# Approximate values from a learned model for materials that may not exist (not first-principles results)

an ML model of the study of adsorption in HSE06 (starting from r2SCAN+rVV10's structures) predicts that a Ca2GaGeN(11-2) slab in P2_1/m has a S adsorption energy (HSE06) of -1.53 eV.

ML-r2SCAN meta-GGA predicts that a MgPd6O8(100) slab in Fm-3m has a r²SCAN adsorption energy of H of -1.33 eV.